Learned estimates of DFT results for possibly hypothetical materials (not simulated directly):

Q: What does ML-r2SCAN+rVV10 give for Y3Ag4AlS8 (No. 12) (temperature: 300)?
A: The isotopically pure average lattice thermal conductivity at 300 K (r2SCAN, BTE) is 0.65 W m-1 K-1.

Task: estimate the ML-r²SCAN result for La3BiO6 (No. 12) (temperature: 300).
Answer: isotopically pure average lattice thermal conductivity at 300 K (r2SCAN, BTE) 1.96 W m-1 K-1

Task: estimate the ML-r²SCAN result for Na2Li14Zr3O14 (Immm) (at 300 K).
Answer: lattice thermal conductivity without isotope scattering 3.5 W m-1 K-1

Q: What does ML-r²SCAN give for Zn2Si6As2O17 (No. 2)?
A: The isotopically pure average lattice thermal conductivity at 300 K (r2SCAN, BTE) is 1.96 W m-1 K-1.

Task: estimate the ML-r2SCAN+rVV10 result for MgIn4P4SeS (P-1) (at 300 K).
Answer: lattice thermal conductivity without isotope scattering 6.0 W m-1 K-1

Q: What does ML-r2SCAN+U give for CaMo2O4 (No. 227) (at 300 K)?
A: The lattice thermal conductivity without isotope scattering is 10.5 W m-1 K-1.

Task: estimate the ML-r2SCAN+U result for CoGaTeO6 (C2/c) (at 300 K).
Answer: lattice thermal conductivity without isotope scattering 9.8 W m-1 K-1

Task: estimate the ML-r²SCAN result for Ca2Hf5Zn3N10 (P21/c) (at 300 K).
Answer: lattice thermal conductivity without isotope scattering 5.0 W m-1 K-1